A fitted model's guesses

Task: estimate the ML-r2SCAN+rVV10 result for Ra₃Sn₄Pb₂Se₉ (radium tin lead selenide) (space group P2₁).
Answer: predicted band gap 1.19 eV

Q: What does ML-r2SCAN+rVV10 give for a (001)-oriented SrICl surface (space group Pnma)?
A: The ionisation energy is 6.88 eV.

Task: estimate the ML-r2SCAN with HSE06's shift result for amorphous Ba65W35 oxynitride with 11% N (remark: a learned potential made the glass; this method failed a lab check).
Answer: predicted Eg (Tauc) 4.24 eV

Task: estimate the ML-HSE06 + spin-orbit coupling result for the InAlAs (In fraction 0.625)/InP interface, pseudomorphic on InAs(110) (remark: this method failed a lab check).
Answer: VBO (first layer − the second layer) 0.20 eV

Task: estimate the ML-r²SCAN result for CsAgFe₂Ge₃S (space group R3̄m).
Answer: G 25.8 GPa

Q: What does ML-r2SCAN with HSE06's shift give for amorphous B₂₈.₅Si₁₁.₁O₅₁.₃N₉.₁ (remark: a learned potential made the glass; this method failed a lab check)?
A: The predicted Eg (Tauc) is 5.82 eV.

Task: estimate the ML-HSE06 result for BiO2 (space group P2/c).
Answer: predicted band gap 2.19 eV

Task: estimate the ML-r2SCAN+rVV10 result for ScIn₅S₄ (scandium indium sulfide) (space group Pnnm).
Answer: ħω_p 1.77 eV

Task: estimate the ML-r²SCAN result for a (512̄)-oriented Sr₉Hf₃Rh₃S₁₈O₂ surface (space group Cm).
Answer: workfunction 4.57 eV

Q: What does ML-HSE06 give for BiPO₄ (space group P2₁/c)?
A: The static dielectric constant ε0 is 39.5.

Task: estimate the ML-r2SCAN+U+rVV10 result for BaTi₃VCl₁₅ (barium titanium vanadium chloride) (space group P3̄1c).
Answer: predicted band gap 0.70 eV

Task: estimate the ML-r2SCAN with HSE06's shift result for amorphous Y42Al42Nb16 oxynitride with 31% N (remark: a learned potential made the glass; this method failed a lab check).
Answer: predicted Eg (Tauc) 3.67 eV